Machine-learning estimates, not calculations

alpha-Al2O3 [R-3c], substitutional Li on the Al site in the first coordination shell of the Te-on-O substitution | surrogate HSE06 (remark: shallow levels aren't counted) | energy of the 0/-1 transition above the valence band top 2.82 eV
baddeleyite-type HfO2, Br_O-Si_Hf pair | ML-estimated HSE06 (remark: shallow levels aren't counted) | ε(-1/-2) referenced to the valence band edge 5.63 eV
CaF2 [Fm-3m], Ca vacancy beside Zr on the Ca site | estimated HSE06 (remark: shallow levels aren't counted) | +1/0 level relative to the VBM 1.2 eV
hexagonal GaN, Be substituting for Ga in the first coordination shell of Te at a site normally held by N | estimated HSE06 (remark: shallow levels aren't counted) | (+3/+2) level measured from the valence band maximum 0.01 eV
wurtzite AlN, Mo_Al-Y_Al pair | surrogate HSE06 (remark: shallow levels aren't counted) | E(+1/0) − E_VBM 3.33 eV
Hf0.5Zr0.5O2 in hafnia's polar orthorhombic form, with Hf and Zr in alternate (001) planes, Y_Zr-O_i complex | ML-HSE06 (remark: shallow levels aren't counted) | ε(-1/-3) above the valence band maximum 2.4 eV
orthorhombic Si2N2O, nearest-neighbour configuration of F on the O sublattice and interstitial Cu | ML-estimated HSE06 (remark: shallow levels aren't counted) | 0/-2 level, VBM-referenced 5.72 eV
monoclinic ZrO2, one F atom in an interstitial position next to an interstitial Cu atom | estimated HSE06 (remark: shallow levels aren't counted) | 0/-2 thermodynamic level (from VBM) 4.81 eV
4H-SiC, interstitial Co adjacent to Bi substituting for Si | estimated HSE06 (remark: shallow levels aren't counted) | transition level for +2/0 relative to the VBM 1.72 eV
rutile GeO2 [P42/mnm], Ag_Ge substitutional defect and S on the O sublattice side by side | estimated HSE06 (remark: shallow levels aren't counted) | transition level above valence band (+3/+2) 1.08 eV
zinc-blende ZnS, extra O atom between lattice sites next to C occupying one S site | ML-predicted HSE06 (remark: shallow levels aren't counted) | ε(-1/-2) referenced to the valence band edge 1.95 eV
zinc-blende GaAs [F-43m], O on As's site next to Ti on Ga's site | surrogate HSE06 (remark: shallow levels aren't counted) | E(0/-1) − E_VBM 1.1 eV
β-Ga2O3, first-neighbour pair formed by Ca substituting for Ga and Mn at a site normally held by Ga | estimated HSE06 (remark: shallow levels aren't counted) | +2/+1 charge-state transition energy above the VBM 0.16 eV
wurtzite ZnO, interstitial C atom directly beside S at a site normally held by O | estimated HSE06 (remark: shallow levels aren't counted) | +2/+1 ionization level above the VBM 1.24 eV
zinc-blende ZnSe, W_Zn-H_i pair | surrogate HSE06 (remark: shallow levels aren't counted) | thermodynamic charge transition level (+3/+1) from the valence band 0.5 eV
rhombohedral LaAlO3, Nb on La's site next to Sr on Al's site | surrogate HSE06 (remark: shallow levels aren't counted) | -1/-2 ionization level above the VBM 5.07 eV
beta-Si3N4 [P63/m], In_Si-Sn_Si complex | ML-HSE06 (remark: shallow levels aren't counted) | 0/-1 level relative to the VBM 0.6 eV
alpha-quartz SiO2 [P3221], Ag_Si-B_Si pair | ML-predicted HSE06 (remark: shallow levels aren't counted) | thermodynamic charge transition level (-2/-3) from the valence band 4.31 eV
bixbyite In2O3 [Ia-3], N on O's site next to Re on In's site | ML-predicted HSE06 (remark: shallow levels aren't counted) | ε(+5/+3) referenced to the valence band edge 0.31 eV
2H-MoS2 [P63/mmc], interstitial K beside an Ag atom occupying a Mo site | ML-predicted HSE06 (remark: shallow levels aren't counted) | +1/0 level relative to the VBM 0.04 eV
cubic Y2O3, single Te atom replacing O and a vacant O site on neighbouring sites | ML-HSE06 (remark: shallow levels aren't counted) | 0/-1 level, VBM-referenced 5.25 eV
Si-I, single Li interstitial with Se occupying one Si site as its nearest neighbour | estimated HSE06 (remark: shallow levels aren't counted) | ε(+1/0) referenced to the valence band edge 1.09 eV
zinc-blende GaP, Zr on Ga's site next to interstitial C | ML-HSE06 (remark: shallow levels aren't counted) | transition level above valence band (+1/0) 0.95 eV
rutile SnO2, nearest-neighbor pair of Ca in place of one Sn atom and a B atom occupying a Sn site | surrogate HSE06 (remark: shallow levels aren't counted) | transition level above valence band (-1/-2) 1.65 eV
hexagonal La2O3, complex of Ge occupying one La site and P on the La sublattice at nearest-neighbour separation | ML-estimated HSE06 (remark: shallow levels aren't counted) | transition level above valence band (+3/+1) 3.19 eV
bulk hexagonal BN, interstitial Cr next to interstitial Na | ML-predicted HSE06 (remark: shallow levels aren't counted) | +1/0 level relative to the VBM 3.9 eV
ZB InP, vacancy of P next to interstitial Mn | ML-predicted HSE06 (remark: shallow levels aren't counted) | +1/0 charge-state transition energy above the VBM 0.9 eV
rutile TiO2 [P42/mnm], Sc atom occupying a Ti site next to a N_i interstitial | ML-estimated HSE06 (remark: shallow levels aren't counted) | ε(+3/+2) − E_V 0.52 eV
zircon, ZrSiO4, Ca occupying one Zr site next to Ge on the Si sublattice | surrogate HSE06 (remark: shallow levels aren't counted) | E(-2/-4) − E_VBM 6.44 eV
SiGe, ordered as zinc blende (the real alloy is random), O substituting for Si directly beside one H atom in an interstitial position | ML-estimated HSE06 (remark: shallow levels aren't counted) | energy of the +1/0 transition above the valence band top 0.7 eV